{"formula": "bcc Na(110)/trigonal Sm₂O₂S(011̄1) stack", "xc": "ML-r2SCAN+rVV10", "remark": "this method failed a lab check", "work of separation (WoS) [J/m^2]": 0.43}
{"formula": "Pm-3m ScPt(110) on P6/mmm VB2(10-11), fit 2", "xc": "ML-r2SCAN+rVV10", "remark": "this method failed a lab check", "work of separation (WoS) [J/m^2]": 2.89}
{"formula": "Fd-3m Fe3O4(100) on Imm2 Cu2GeTe3(010)", "xc": "ML-r2SCAN+rVV10", "remark": "this method failed a lab check", "work of separation (WoS) [J/m^2]": 0.78}
{"formula": "cubic CoSi₂(111)/orthorhombic Ni₃B(011) stack", "xc": "ML-r2SCAN+rVV10", "remark": "this method failed a lab check", "work of separation (WoS) [J/m^2]": 4.16}
{"formula": "C49 ZrSi₂(010)/rhombohedral InSe(0001) stack", "xc": "ML-r2SCAN+rVV10", "remark": "this method failed a lab check", "work of separation (WoS) [J/m^2]": 1.25}
{"formula": "rocksaline MgMoN₂(0001)/fcc Cu(111) stack", "xc": "ML-r2SCAN+rVV10", "remark": "this method failed a lab check", "work of separation (WoS) [J/m^2]": 2.18}
{"formula": "rock-salt KI(100)/cubic Rb₂SnCl₆(100) stack", "xc": "ML-r2SCAN+rVV10", "remark": "this method failed a lab check", "work of separation (WoS) [J/m^2]": 0.17}
{"formula": "rhombohedral RbTmS₂(101̄4)/BaTiS₃(210) [P4mm] stack", "xc": "ML-r2SCAN+rVV10", "remark": "this method failed a lab check", "work of separation (WoS) [J/m^2]": 0.78}
{"formula": "rhombohedral Al₂O₃(011̄2)/tetragonal Ba₂TiSi₂O₈(100) stack, lattice match 2", "xc": "ML-r2SCAN+rVV10", "remark": "this method failed a lab check", "work of separation (WoS) [J/m^2]": 1.24}
{"formula": "hexagonal AuSn(101̄0)/orthorhombic RuSb₂(010) stack", "xc": "ML-r2SCAN+rVV10", "remark": "this method failed a lab check", "work of separation (WoS) [J/m^2]": 1.23}
{"formula": "cubic Cs₂SnCl₆(110)/tetragonal CuInS₂(101) stack", "xc": "ML-r2SCAN+rVV10", "remark": "this method failed a lab check", "work of separation (WoS) [J/m^2]": 0.29}
{"formula": "Fm-3m Na2S(111) on Fd-3m MgCu2(110), fit 2", "xc": "ML-r2SCAN+rVV10", "remark": "this method failed a lab check", "work of separation (WoS) [J/m^2]": 0.89}
{"formula": "Fm-3m Au(111) on P63mc GaN(11-20)", "xc": "ML-r2SCAN+rVV10", "remark": "this method failed a lab check", "work of separation (WoS) [J/m^2]": 1.40}
{"formula": "rock-salt TbTe(100)/cubic HfO₂(110) stack", "xc": "ML-r2SCAN+rVV10", "remark": "this method failed a lab check", "work of separation (WoS) [J/m^2]": 1.13}
{"formula": "rock-salt CdO(100)/tetragonal SrS₂(001) stack", "xc": "ML-r2SCAN+rVV10", "remark": "this method failed a lab check", "work of separation (WoS) [J/m^2]": 0.53}
{"formula": "defect chalcopyrite ZnIn₂Se₄(100)/orthorhombic BaZnF₄(110) stack", "xc": "ML-r2SCAN+rVV10", "remark": "this method failed a lab check", "work of separation (WoS) [J/m^2]": 0.40}